Learned estimates of DFT results for real and hypothetical materials (not calculations)

ML-r²SCAN+rVV10 run on amorphous La2O3–Sc2O3 (75 mol% La2O3, 25 mol% Sc2O3) (remark: a learned potential made the glass) finished: modulus of elasticity = 86 GPa
ML-r2SCAN meta-GGA run on BaZn2F7 in Cmmm, neutral Vac_F, in the fluorine-rich limit finished: defect formation enthalpy ΔHf = 0.78 eV
ML-r²SCAN+rVV10 run on R-3c TeO3(01-12) on Im-3m Fe(111) (remark: this method failed a lab check) finished: ideal work of separation = 4.86 J/m2
ML-r2SCAN meta-GGA run on Ag2SnGeS4 in Ama2, neutral Vac_S, in the sulfur-rich limit finished: defect formation enthalpy ΔHf = 1.45 eV
ML-r²SCAN+U+rVV10 run on TiOBr in Pmmn finished: electron effective mass m* = 1.87 m_e
ML-r2SCAN meta-GGA run on Pt3ZnSi in R-3m finished: electron-phonon resistivity at 300 K = 11.7 μΩ-cm
ML-r2SCAN meta-GGA run on Cs3GaO3 in C2/m, (001) surface finished: valence band maximum below the vacuum level = 2.57 eV
ML-r2SCAN meta-GGA run on amorphous Hf64Al28B8 (at.%, ρ = 2.854 g/cm³) (remark: a learned potential made the glass) finished: total dielectric constant (electronic + ionic) = 17.2
ML-r2SCAN meta-GGA run on amorphous (La2O3)0.323(SiO2)0.462(Y2O3)0.215 (remark: a learned potential made the glass) finished: energy of formation per atom = -3.47 eV per atom
ML-r²SCAN+rVV10 run on amorphous (ZrO2)0.889(Y2O3)0.111 (remark: a learned potential made the glass) finished: ΔE_form = -3.72 eV per atom
an ML model of a learned potential run on amorphous Al0.44Zr0.34Si0.18Mg0.04O1.42N0.21 finished: mass density = 3.81 g/cm3
an ML model of a dielectric-dependent hybrid + spin-orbit coupling run on SrHfO3/BaSnO3 interface on a (001) BaSn0.5Ge0.5O3 substrate (remark: this method failed a lab check) finished: CBM of BaSnO3 relative to SrHfO3 = -3.05 eV